Bi2Se2S (R3m) by ML-HSE06 hybrid DFT → predicted electronic band gap 1.0 eV
Sb2SiSe7 (P-1) by ML-r2SCAN+rVV10 → enthalpy of formation -0.3 eV per atom
Ca4FeNi2C5 (C2/m) by ML-r2SCAN+rVV10 → modulus of rigidity 34 GPa
MgGaAlS4 (Imma), Br_S center by an ML model of the study of a defect (r2SCAN, against HSE06's band edges) (remark: further charges may be stable) → ΔHf of the defect at EF = E_VBM + Eg/2 in its most favorable growth limit -0.1 eV
KTa0.5Sb0.5O3/K0.5Ag0.5Ta0.25Nb0.75O3 heterostructure, pseudomorphic on NdScO3(001) by an ML model of a dielectric-dependent hybrid + SOC (remark: this method failed a lab check) → barrier height for electrons going from KTa0.5Sb0.5O3 to K0.5Ag0.5Ta0.25Nb0.75O3 -1.3 eV
Cd3Sc2Ge3O12 (Ia-3d), O vacancy by an ML model of the study of a defect (r2SCAN, against HSE06's band edges) (remark: further charges may be stable) → ΔHf of the defect at EF = E_VBM + Eg/2 in its most favorable growth limit 0.2 eV
Mo2C on top of F-terminated diamond (100) by ML-r2SCAN meta-GGA → energy per unit interface area -1.3 J/m^2
GeSc2O4 (Fd-3m) by ML-r2SCAN+U → modulus of rigidity 42 GPa